Estimated by a model fitted to DFT

formula  theory  remark  work of separation [J/m²]
Cmcm Zr3AlN(001) on P6/mmm BaAg5(0001)  estimated r2SCAN+rVV10  -  2.24
Cmcm ScGe(001) on Fm-3m PaAs(100)  estimated r2SCAN+rVV10  -  1.58
P4/nmm TaMoN(001) on P-6m2 NbN(10-10)  estimated r2SCAN+rVV10  -  1.59
cubic YPt3(100)/fcc Ag(100) interface  estimated r2SCAN+rVV10  -  3.48
orthorhombic Hf3AlN(010)/bcc Na(110) interface  estimated r2SCAN+rVV10  -  1.32
body-centered tetragonal In(110)/hexagonal BaAg5(11-21) interface  estimated r2SCAN+rVV10  -  1.52
rock-salt ThSe(100)/orthorhombic Cu2SnTe3(010) interface  estimated r2SCAN+rVV10  -  1
Pm-3m FeNi3(111) on P63/mmc Li3P(0001)  estimated r2SCAN+rVV10  this method failed a lab check: work of separation  1.52
I4/mmm La2BiO2(103) on P63/mmc BaAgSb(11-20)  estimated r2SCAN+rVV10  this method failed a lab check: work of separation  0.77
rhombohedral RbYS2(10-11)/trigonal MgAl2C2(10-11) interface  estimated r2SCAN+rVV10  -  0.59
I-42d AgInSe2(101) on C2/c Nb2O5(100)  estimated r2SCAN+rVV10  -  0.4
cubic Ge(100)/cubic NaCl(110) interface  estimated r2SCAN+rVV10  -  0.42
cubic GaP(100)/tetragonal ThOS(001) interface  estimated r2SCAN+rVV10  -  0.97
tetragonal CoPt(001)/monoclinic PbTi3O7(001) interface  estimated r2SCAN+rVV10  this method failed a lab check: work of separation  1.82
monoclinic MoO2(10-1)/wurtzite-derived Zn2PN3(100) interface  estimated r2SCAN+rVV10  this method failed a lab check: work of separation  0.76
Fm-3m Co2MnAl(111) on Pm-3m RuAl(110)  estimated r2SCAN+rVV10  -  4.32
P4/mmm TiAl(101) on I4/mcm W5Si3(110)  estimated r2SCAN+rVV10  -  4.09
C15 LuIr2(100)/pyrite-type CuS2(100) interface  estimated r2SCAN+rVV10  -  3.38
CaSnO3(001) with an Ag(001) overlayer  estimated r2SCAN+rVV10  this method failed a lab check: a work of adhesion's change between two substrates  1.04
Pm-3n W(110) on P4/mmm BaNb7O9(001)  estimated r2SCAN+rVV10  -  2.11
tetragonal CdZnTe2(112) [zincblende (110)]/orthorhombic KAuO2(010) interface  estimated r2SCAN+rVV10  -  0.26
trigonal PtSe2(0001)/hexagonal Zr(10-10) interface  estimated r2SCAN+rVV10  -  2.44
hexagonal Tm(10-11)/fluorite CaF2(111) interface  estimated r2SCAN+rVV10  this method failed a lab check: work of separation  1.06
monoclinic Ni3Sn4(001)/cubic HfRu(100) interface  estimated r2SCAN+rVV10  -  3.46